{"compound": "Au5Sn on InAlAs2(001)", "method": "ML-r²SCAN", "γ_int [J m-2]": 0.28}
{"compound": "TiSe on ZnO(10-10)", "method": "ML-r²SCAN", "γ_int [J m-2]": -1.92}
{"compound": "ScPd2Ga on AlGaN2(0001)", "method": "ML-r²SCAN", "γ_int [J m-2]": 0.74}
{"compound": "TiPt8 on InGaAs2(001)", "method": "ML-r²SCAN", "γ_int [J m-2]": 0.32}
{"compound": "Fe on diamond(001)", "method": "ML-r²SCAN", "γ_int [J m-2]": 5.07}
{"compound": "FeGe on H-terminated diamond(110)", "method": "ML-r²SCAN", "γ_int [J m-2]": 0.77}
{"compound": "ErH2 on CdS(0001)", "method": "ML-r²SCAN", "γ_int [J m-2]": -1.71}
{"compound": "PtBi on Si(001), with Ga segregation", "method": "ML-r²SCAN", "γ_int [J m-2]": 0.02}
{"compound": "Ni2Ga3 on Ge(111)", "method": "ML-r²SCAN", "γ_int [J m-2]": 0.92}
{"compound": "YCu2 on AlN(0001)", "method": "ML-r²SCAN", "γ_int [J m-2]": 1.34}
{"compound": "YPd3 on InGaP2(110)", "method": "ML-r²SCAN", "γ_int [J m-2]": 0.07}
{"compound": "ZrAl3 on AlGaN2(0001)", "method": "ML-r²SCAN", "γ_int [J m-2]": 0.83}
{"compound": "TaCr2 on AlGaAs2(001)", "method": "ML-r²SCAN", "γ_int [J m-2]": 1.13}
{"compound": "Ti4P3 on 3C-SiC(001)", "method": "ML-r²SCAN", "γ_int [J m-2]": 2.21}
{"compound": "Os on ZnS(110)", "method": "ML-r²SCAN", "γ_int [J m-2]": 2.43}
{"compound": "Ir on AlSb(110)", "method": "ML-r²SCAN", "γ_int [J m-2]": 0.03}